Estimates, from a fitted model

Each compound, then its ML-estimated band-gap energy [electronvolts]
In7Li3O20Si4: 4.69
Ag3SBr0.3I0.7: 1.01
CsMg0.1Cd0.9Cl3: 4.86
La4N2O3: 2.16
In0.69Ga0.31As: 0.59
Cu2Zn0.6Sn1.4S1.68Se2.32: 1.12
BaCuO2: 1.38
Bi1.75Br9Cs3Sb0.25: 2.54
Cd3Cs2Ge2S8: 3.06
Li2MgSi: 0.96
La6ScAgS11: 2.27
Lu0.95Sm0.05AsO4: 5.68
Eu2OBr2: 2.13
GdZn0.5Ni0.5B5O10: 5.15
LiZnAlO3 (space group P-1): 5.17
Gd2O11Ti4: 3.51
Ag2Ba3Se8Si2: 2.48
Ca0.7Sm1.3CoO4: 1.77
Ba8CdTePd3O15: 1.68
K2TiO2.25S0.75: 3.11
Ca4La3Cd2As7: 0.85
CaLiSb: 1.36
CeW0.9Mo0.1O4Cl: 2.76
Au2FeHO5: 1.76